Estimated by a model fitted to DFT

According to estimated r2SCAN+rVV10, Fd-3m PrPt2(100) on P63/mmc Mo2GaC(0001) has a work of separation of 3.81 J/m².

At the estimated r2SCAN+rVV10 level, P4/mmm TaRu(101) on P42/mnm TiO2(110) (remark: this method failed a lab check: work of separation) shows a work of separation of 2.61 J/m².

At the estimated r2SCAN+rVV10 level, TiSi2(010) (Cmcm) on top of hexagonal Sr(10-10) shows a work of separation of 2.13 J/m².

At the estimated r2SCAN+rVV10 level, orthorhombic PtGe2(110) on top of cubic Mg3P2(110) (remark: this method failed a lab check: work of separation) shows a work of separation of 1.24 J/m².

At the estimated r2SCAN+rVV10 level, tetragonal BaNb7O9(001) on top of cubic Al(111) shows a work of separation of 1.04 J/m².

According to estimated r2SCAN+rVV10, orthorhombic ScAlO3(100) on top of cubic SrTe(100) has a work of separation of 1.09 J/m².

At the estimated r2SCAN+rVV10 level, Pm-3n Nb3Te(100) on Pm-3m YPt3(100) shows a work of separation of 4.85 J/m².

According to estimated r2SCAN+rVV10, R-3m Y2C(10-14) on P6422 TaSi2(10-10) has a work of separation of 2.83 J/m².

According to estimated r2SCAN+rVV10, trigonal PtTe2(0001) on top of cubic CoSi(111) has a work of separation of 1.71 J/m².

According to estimated r2SCAN+rVV10, rhombohedral InSe(0001) on top of cubic InP(110) has a work of separation of 0.2 J/m².

At the estimated r2SCAN+rVV10 level, cubic Nb3Au(100) on top of cubic Ta3Al2C(100) shows a work of separation of 4.89 J/m².

At the estimated r2SCAN+rVV10 level, orthorhombic Ta3N5(001) on top of rhombohedral NaHoS2(0001) shows a work of separation of 1.1 J/m².

According to estimated r2SCAN+rVV10, Fm-3m PmPo(100) on Fm-3m PbSe(111) (remark: this method failed a lab check: work of separation) has a work of separation of 0.81 J/m².

According to estimated r2SCAN+rVV10, hexagonal Cd(0001) on top of tetragonal Ta2Ni(101) has a work of separation of 2.69 J/m².

At the estimated r2SCAN+rVV10 level, cubic BaNbO3(111) on top of cubic CaF2(111) (remark: this method failed a lab check: work of separation) shows a work of separation of 0.77 J/m².

According to estimated r2SCAN+rVV10, cubic Bi4Si3O12(100) on top of cubic KCl(100) has a work of separation of 0.35 J/m².

At the estimated r2SCAN+rVV10 level, cubic HfRu(111) on top of orthorhombic Ni2Ge(100) shows a work of separation of 4.17 J/m².

At the estimated r2SCAN+rVV10 level, cubic TiW(111) [bcc (111)] on top of hexagonal AlN(0001)A (remark: this method failed a lab check: work of separation) shows a work of separation of 4.61 J/m².

According to estimated r2SCAN+rVV10, rhombohedral B13C2(0001) on top of trigonal HfSe2(0001) (remark: this method failed a lab check: work of separation) has a work of separation of 0.74 J/m².

At the estimated r2SCAN+rVV10 level, the rock salt-structured KCl(001)/TiN(001) interface (remark: this method failed a lab check: a work of adhesion's change between two substrates) shows a work of separation of 0.34 J/m².

According to estimated r2SCAN+rVV10, the YB-terminated aluminium diboride-structured YB2(11−21)/TiN(001) interface (remark: this method has passed no lab check, and failed one on pairs that react) has a work of separation of 1.67 J/m².

At the estimated r2SCAN+rVV10 level, cubic InTe(100) on top of cubic CdSe(110) (remark: this method failed a lab check: work of separation) shows a work of separation of 0.4 J/m².

At the estimated r2SCAN+rVV10 level, tetragonal TaRu(110) on top of hexagonal Hf(0001) shows a work of separation of 4.7 J/m².

At the estimated r2SCAN+rVV10 level, orthorhombic Ag2BaSnSe4(010) on top of trigonal MgI2(0001) shows a work of separation of 0.2 J/m².